Learned estimates of DFT results:

According to ML-r2SCAN, tungsten containing dissolved bismuth at 650 kelvin has a free energy of grain boundary segregation of -2.3 eV.
At the ML-r2SCAN level, Ca in Mo at 800 K shows a free energy of grain boundary segregation of -1.4 eV.